# Approximate values from a learned model for materials that may not exist

Calculations on a Co5Te8(10-11) slab (P-3m1, #164) with ML-DFT-r2SCAN yield a specific surface energy of 0.5 J/m².
With ML-DFT-r2SCAN, we obtain for amorphous O49C28Si14N9 (2.577 g/cm3) (remark: a learned potential made the glass) a static dielectric constant of 6.0.